{"compound": "junction between In0.25Ga0.75As0.25Sb0.75 and HgxZn1−xTe (x = 0.5) grown on CdTe(001)", "method": "ML-HSE06+SOC", "remark": "this method failed a lab check", "electron barrier from the first layer into the second [eV]": 0.30}
{"compound": "junction between ZnxCd1−xSe (x = 0.3125) and GaAs1−xPx (x = 0.1875) grown on GaAs0.0625P0.9375(001)", "method": "ML-HSE06+SOC", "remark": "this method failed a lab check", "electron barrier from the first layer into the second [eV]": 0.73}
{"compound": "junction between AlAs1−xPx (x = 0.3125) and GaAs1−xPx (x = 0.5625) grown on AlP(001)", "method": "ML-HSE06+SOC", "remark": "this method failed a lab check", "electron barrier from the first layer into the second [eV]": 0.56}
{"compound": "junction between In0.0625Al0.0625Ga0.875P and InxAl1−xP (x = 0.125) grown on GaAs(001)", "method": "ML-HSE06+SOC", "remark": "this method failed a lab check", "electron barrier from the first layer into the second [eV]": -0.26}